Compound  Space group  Case  Functional  Vacuum work function [eV]
Ni2Pd4RhW  P4/mmm  (100) surface  ML-DFT (r2SCAN)  4.69
Hf2GeAs3  P-4m2  (001) surface  ML-DFT (r2SCAN)  5.35
Mg$_{2}$Zr$_{3}$Be  P6$_{3}$/mmc  (11-22) facet  ML-DFT-PBEsol  3.70
Ti$_{2}$Co$_{6}$Rh  I422  (1 1 0) facet  ML-r2SCAN+rVV10  4.36
CaPdAsO6  P312  (10-12) surface  ML-DFT (r2SCAN)  6.58
DyNiSn  P-62m  (10-10) surface  ML-DFT (r2SCAN)  3.47
Sn$_{2}$Te$_{2}$Se  Pnma  (1 0 1) facet  ML-DFT (r2SCAN)  4.78
Al$_{2}$MoFe  Fm-3m  (3 3 1) facet  ML-DFT (r2SCAN)  4.44